{"formula": "bilayer SnCPH3O3", "xc": "ML-r²SCAN+rVV10", "remark": "this method failed a lab check", "work of adhesion (W_ad) [J/m^2]": 0.21}
{"formula": "CeRb2Te3(1 1 -2)", "sg": "C2/m", "xc": "ML-r²SCAN+rVV10", "VBM depth below vacuum [eV]": 4.4}
{"formula": "In2Ru", "sg": "Pnnm", "case": "Ru–In antisite pair, charge: 0", "xc": "ML-r2SCAN", "close anti-site pair energy [eV]": 2.9}
{"formula": "Bi6Ag3MgSm3(21-30)", "sg": "P63/mcm", "xc": "ML-r²SCAN+rVV10", "vacuum work function [eV]": 4.1}
{"formula": "a-TiHfLaZrOx (Ti:Hf:La:Zr = 49:31:10:10)", "xc": "ML-r²SCAN+rVV10", "remark": "a learned potential made the glass", "density ρ [g/cm³]": 6.2}
{"formula": "amorphous hafnium silicon zirconium aluminum oxide (Si/(Hf+Si+Zr+Al) = 0.1, Zr/(Hf+Si+Zr+Al) = 0.06, Al/(Hf+Si+Zr+Al) = 0.03)", "xc": "ML-r2SCAN", "remark": "a learned potential made the glass", "zero-frequency dielectric constant": 17}
{"formula": "osmium(0001)–gallium oxide (11−20) (corundum structure) interface", "xc": "ML-r²SCAN+rVV10 with HSE06 band edges", "n-type Schottky barrier [eV]": 1.1}
{"formula": "CuAu(101)–lanthanum oxybromide (001) (matlockite structure) interface", "xc": "ML-r²SCAN+rVV10 with HSE06 band edges", "n-type Schottky barrier [eV]": 1.8}
{"formula": "amorphous As35Sb14Te51", "xc": "ML-r²SCAN+rVV10", "remark": "a learned potential made the glass", "tensile modulus [GPa]": 21}
{"formula": "monolayer PbI2 on NiTe2", "xc": "ML-r²SCAN+rVV10", "unrelaxed work of separation W_sep [J/m^2]": 0.2}
{"formula": "amorphous titanium lead niobium oxide (Pb/(Ti+Pb+Nb) = 0.1, Nb/(Ti+Pb+Nb) = 0.08)", "xc": "ML-r²SCAN+rVV10", "remark": "a learned potential made the glass", "density ρ [g/cm³]": 4.6}
{"formula": "dilanthanum tritelluride(0 0 1)", "sg": "Fddd", "xc": "ML-r2SCAN", "ΔE_O* (r2SCAN) [eV]": 0.4}
{"formula": "GaInO3", "sg": "R-3", "xc": "ML-r2SCAN", "remark": "without LO-TO splitting", "highest-frequency Γ mode without LO–TO splitting [cm⁻¹]": 647}
{"formula": "Ca3GeSe4", "sg": "R3m", "case": "neutral Va_Se, Se-rich", "xc": "ML-r²SCAN+rVV10", "E_form [eV]": 3.7}
{"formula": "Sr4LaMn5O15", "sg": "C2/m", "case": "Sr and Mn on each other's sites, charge: 0", "xc": "ML-r²SCAN+U", "close anti-site pair energy [eV]": 4.9}
{"formula": "Zn3Cu4Nb", "sg": "P63mc", "xc": "ML-r2SCAN", "B_0 [GPa]": 146}